ML-r²SCAN predicts that Y3HfGa8 (P3m1) has a sunlight absorbed by an opaque piece of 41.7 %.
ML-r²SCAN gives tetragonal Mg-Ga-Hg-Pt compound Mg6GaHg2Pt (P4/mmm, tetragonal) a sunlight absorbed by an opaque piece of 22.0 %.
ML-r²SCAN gives orthorhombic La-Ir-Ag compound La8Ir4Ag (Pbcm, orthorhombic) a sunlight absorbed by an opaque piece of 44.3 %.
ML-r²SCAN gives orthorhombic Y-Hf-Rh-Ir compound YHfRh4Ir2 (Amm2, orthorhombic) a sunlight absorbed by an opaque piece of 34.7 %.
ML-r²SCAN gives tetragonal Ta-Au-Ga compound TaAu2Ga6 (P4/mmm, tetragonal) a sunlight absorbed by an opaque piece of 32.5 %.
ML-r²SCAN gives Ca6Sc3Pa5Al6Cu4Mo2 (Pm) a sunlight absorbed by an opaque piece of 40.5 %.
ML-r²SCAN predicts that rhombohedral Al19 Co2 Ga6 Sc1 Sr3 (R3m, rhombohedral) has a sunlight absorbed by an opaque piece of 33.2 %.
ML-r²SCAN gives hexagonal niobium aluminum tin arsenide Nb4AlSnAs2 (P-6m2, hexagonal) a sunlight absorbed by an opaque piece of 45.6 %.
ML-r²SCAN predicts that tetragonal Co5 Ir2 Pd11 Ti3 Zr3 (I4/mmm, tetragonal) has a sunlight absorbed by an opaque piece of 40.9 %.
ML-r²SCAN predicts that hexagonal La-Y-Co compound La3Y2Co3 (P63/mcm, hexagonal) has a sunlight absorbed by an opaque piece of 38.9 %.
ML-r²SCAN gives ZrNi6Ca (P4/mmm) a sunlight absorbed by an opaque piece of 39.6 %.
ML-r²SCAN+rVV10 gives monoclinic tin lanthanum yttrium telluride Sn3LaY2Te6 (C2/m, monoclinic) a sunlight absorbed by an opaque piece of 60.4 %.
ML-r²SCAN gives tetragonal Au-Cu-Al compound Au2CuAl (P4/mmm, tetragonal) a sunlight absorbed by an opaque piece of 24.9 %.
ML-r²SCAN predicts that Sr6CaMg (I4/mmm) has a sunlight absorbed by an opaque piece of 29.8 %.
ML-r²SCAN gives triclinic zirconium palladium hydride Zr6PdH (P-1, triclinic) a sunlight absorbed by an opaque piece of 38.7 %.
ML-r²SCAN predicts that rhombohedral Mo6 S2 Se6 Tl1 (R-3, rhombohedral) has a sunlight absorbed by an opaque piece of 62.3 %.
ML-r²SCAN predicts that monoclinic calcium cobalt germanide Ca3Co2Ge4 (C2/m, monoclinic) has a sunlight absorbed by an opaque piece of 52.0 %.
ML-r²SCAN predicts that cubic calcium manganese hydride Ca2MnH6 (Fm-3m, cubic) has a sunlight absorbed by an opaque piece of 81.5 %.
ML-r²SCAN gives trigonal Y-Ti-Zn compound YTi2Zn3 (P-3m1, trigonal) a sunlight absorbed by an opaque piece of 46.3 %.
ML-r²SCAN gives orthorhombic Y-Pd-Al compound YPd4Al (Cmmm, orthorhombic) a sunlight absorbed by an opaque piece of 35.7 %.
ML-r²SCAN gives monoclinic Pt-Cu-Ti compound Pt2Cu3Ti4 (C2/m, monoclinic) a sunlight absorbed by an opaque piece of 42.8 %.
ML-r²SCAN predicts that monoclinic Sr-Ag-Al compound Sr2AgAl3 (Cm, monoclinic) has a sunlight absorbed by an opaque piece of 43.5 %.
ML-r²SCAN gives orthorhombic Er-Sc-Pt compound Er5Sc6Pt (Immm, orthorhombic) a sunlight absorbed by an opaque piece of 44.3 %.
ML-r²SCAN predicts that Ba2Sc3Ge5 (Ibam) has a sunlight absorbed by an opaque piece of 51.5 %.
ML-r²SCAN+rVV10 predicts that tetragonal copper sodium selenide CuNaSe2 (P-4m2, tetragonal) has a sunlight absorbed by an opaque piece of 53.3 %.
ML-r²SCAN gives orthorhombic Li-Zr-Sc-Ir compound Li4ZrScIr6 (Imm2, orthorhombic) a sunlight absorbed by an opaque piece of 34.5 %.
ML-r²SCAN predicts that orthorhombic nickel tin arsenide Ni5Sn2As2 (Cmce, orthorhombic) has a sunlight absorbed by an opaque piece of 41.1 %.
ML-r²SCAN gives monoclinic titanium telluride Ti15Te22 (C2/m, monoclinic) a sunlight absorbed by an opaque piece of 57.4 %.
ML-r²SCAN predicts that tetragonal Mg-Ti-Al compound MgTi6Al (P4/mmm, tetragonal) has a sunlight absorbed by an opaque piece of 40.8 %.
ML-r²SCAN predicts that tetragonal Y-Rh-In compound YRh3In2 (P4/mmm, tetragonal) has a sunlight absorbed by an opaque piece of 46.3 %.
ML-r²SCAN gives TaEr2Si6 (C222) a sunlight absorbed by an opaque piece of 45.2 %.
ML-r²SCAN predicts that ReFeCo2 (Pm) has a sunlight absorbed by an opaque piece of 35.8 %.